| Formula | Symmetry | Functional | Result |
|---|---|---|---|
| Sr<sub>2</sub>Al<sub>2</sub>O<sub>5</sub> | Cmcm | ML-HSE06 | electronic contribution to the dielectric constant 3.0 |
| Sc<sub>4</sub>Sn<sub>3</sub>GeBi<sub>4</sub> | R3 | ML-r2SCAN+rVV10 | compression modulus 64 GPa |